Lu3N2(10-11) surface (#164) was studied in ML-r2SCAN+D4, where its work function equals 2.95 eV.
R-3 MgPSe3(0001) on I41/a BaMoO4(001) was studied in ML-r2SCAN+rVV10 with HSE06 band edges, where its valence offset (film less substrate) equals 1.34 eV.
Within ML-r2SCAN+D4, K2Mo3S13 (P31m) is found to have a shear modulus of 10.6 GPa.
DyRhNi5(001) surface (#123) was studied in ML-r2SCAN, where its surface energy equals 1.89 J/m2.